Values estimated by a neural network (not calculations):

We ran ML-r²SCAN+rVV10 with HSE06 band edges on P-3m1 MgI2(0001) on Pnnm FeP2(010) and found that its band offset VBM(film) − VBM(substrate) is -0.70 eV.
We ran ML-r²SCAN+rVV10 on tetragonal Li4US5 in I4/m, tetragonal and found that its mean linear CTE at 300 K is 25.5 ppm/K.
We ran ML-HSE06 + spin-orbit coupling on Si0.375Ge0.625/Ge on Ge0.96875Sn0.03125(001) (remark: this method failed a lab check) and found that its band offset VBM(first layer) − VBM(second layer) is -0.20 eV.
We ran ML-r²SCAN on a learned potential's paths on Zn migration by the interstitial mechanism in BaZn7Se8 in F-43m (charge: 2, path: the easiest) and found that its diffusion barrier is 0.64 eV.
When the CoSi2 (111)/single-layer α-In2Se3 (octahedral In down) junction is calculated with ML-r²SCAN+rVV10, the unrelaxed W_sep is 1.21 J/m2.
We ran ML-r²SCAN+rVV10 with HSE06 band edges on the Sb (0001)/single-layer WSSe (Se side down) junction (remark: this method failed a lab check) and found that its n-type Schottky barrier is 0.78 eV.
When Y3Ga3Si in Imm2 is calculated with ML-DFT (r2SCAN), the shear modulus is 60 GPa.
We ran ML-DFT (PBEsol) on Rb3ErO3 in C2/m (remark: 4f levels left out) and found that its estimated band gap is 2.03 eV.